Machine-learning estimates, not calculations

[ML-predicted DFT-HSE06] zinc-blende GaAs [F-43m], Li on Ga's site next to interstitial C (remark: shallow levels aren't counted): transition level above valence band (-1/-2) = 0.94 eV
[ML-estimated DFT-HSE06] wurtzite BeO [P63mc], C on Be's site next to N on O's site (remark: shallow levels aren't counted): transition level above valence band (-1/-3) = 8.07 eV